ML estimates for materials that may not exist:

A neutral Mg vacancy in Ba2Mg2Ti2Ni3Pt3 (P6/mmm) (Mg-rich) was studied in ML-DFT-r2SCAN, where its E<sub>form</sub> equals 1.77 eV. Within ML-r2SCAN+rVV10, the neutral O vacancy in Cd<sub>5</sub>Te<sub>4</sub>O (I-4, No. 82) (O-rich) is found to have an E<sub>form</sub> of 2.72 eV.